Surrogate-model predictions

When the Mg_Si-V_Hf pair in HfSiO4 (I41/amd) is calculated with estimated HSE06 (remark: shallow levels aren't counted), the thermodynamic -2/-4 level above the valence band is 2.48 eV.
We ran ML-predicted r2SCAN on Lu migration by the vacancy mechanism in Ru (P63/mmc) (hcp, on Ru's site, paired with a vacancy of Ru) and found that its migration barrier is 2.63 eV.
We ran estimated HSE06 on molybdenum on the aluminum site next to zinc in place of one aluminum atom in rhombohedral LaAlO3 (remark: shallow levels aren't counted) and found that its location of ε(+2/+1) above the valence band edge is 2.5 eV.
We ran ML-HSE06 on a complex of Li at a Ga site and a K atom at an interstitial site in zinc-blende GaAs and found that its binding energy (positive if they attract) (Li_Ga(-1) + K_i(+1) → Li_Ga–K_i(0)) is 0.66 eV.
When Pd on Ge's site next to S on Ge's site in diamond-cubic Ge is calculated with ML-estimated HSE06 (remark: shallow levels aren't counted), the 0/-1 level, VBM-referenced is 0.72 eV.
When the nearest-neighbour pair of an interstitial Li atom and substitutional Na on the Si site in β-Si3N4 is calculated with ML-HSE06, the reaction energy gain for Na_Si(0) + Li_i(+1) → Na_Si–Li_i(+1) is 0.88 eV.
We ran ML-estimated HSE06 on Cu on Ge's site next to Ti on Ge's site in α-quartz GeO2 (P3121) and found that its pair binding energy for a Fermi level at mid-gap is 0.46 eV.
We ran estimated HSE06 on the first-neighbour pair formed by an extra Cl atom between lattice sites and P occupying one O site in α-Al2O3 (R-3c) and found that its charge-conserving binding energy for P_O(+1) + Cl_i(+1) → P_O–Cl_i(+2) is 1.71 eV.